Within ML-r2SCAN+rVV10, single-layer lead iodide in contact with ruthenium(112̄0) is found to have a Wad (unrelaxed) of 1.8 J/m^2.
Within ML-r2SCAN+rVV10, single-layer germanium monosulfide in contact with nickel disilicide (110) is found to have a Wad (unrelaxed) of 0.6 J/m^2.
monolayer MoTe2 on Pt(110) was studied in ML-r2SCAN+rVV10, where its Wad (unrelaxed) equals 1.8 J/m^2.
Within ML-r2SCAN+rVV10, single-layer h-BN in contact with titanium diselenide is found to have a Wad (unrelaxed) of 0.3 J/m^2.
Within ML-r2SCAN+rVV10, single-layer tin disulfide in contact with platinum ditelluride is found to have a Wad (unrelaxed) of 0.3 J/m^2.
Within ML-r2SCAN+rVV10, single-layer platinum ditelluride in contact with tin(101) is found to have a Wad (unrelaxed) of 0.5 J/m^2.
monolayer SnS2 on Cu(110) was studied in ML-r2SCAN+rVV10, where its Wad (unrelaxed) equals 4.4 J/m^2.
Within ML-r2SCAN+rVV10, single-layer arsenene in contact with lead(100) is found to have a Wad (unrelaxed) of 0.4 J/m^2.